{"compound": "single-layer h-BN/ZrSiS", "method": "ML-r²SCAN+rVV10 with HSE06 band edges", "remark": "this method failed a lab check", "electron barrier [eV]": 3.7}
{"compound": "single-layer MoSSe (S side down)/Pb (111)", "method": "ML-r²SCAN+rVV10 with HSE06 band edges", "remark": "this method failed a lab check", "electron barrier [eV]": 0.2}
{"compound": "monolayer phosphorene on NiTe2", "method": "ML-r²SCAN+rVV10 with HSE06 band edges", "remark": "this method failed a lab check", "electron barrier [eV]": 0.7}
{"compound": "monolayer MoTe2 on NiTe2", "method": "ML-r²SCAN+rVV10 with HSE06 band edges", "remark": "this method failed a lab check", "electron barrier [eV]": 0.7}
{"compound": "single-layer ZrS₂/Sn (100)", "method": "ML-r²SCAN+rVV10 with HSE06 band edges", "remark": "this method failed a lab check", "electron barrier [eV]": 0.3}
{"compound": "single-layer Bi₂Se₃/ZrN (100)", "method": "ML-r²SCAN+rVV10 with HSE06 band edges", "remark": "this method failed a lab check", "electron barrier [eV]": -0.9}
{"compound": "single-layer WSi₂N₄/Ag (111)", "method": "ML-r²SCAN+rVV10 with HSE06 band edges", "remark": "this method failed a lab check", "electron barrier [eV]": 0.7}
{"compound": "monolayer MoS2 on NbSe2", "method": "ML-r²SCAN+rVV10 with HSE06 band edges", "remark": "this method failed a lab check", "electron barrier [eV]": 1.4}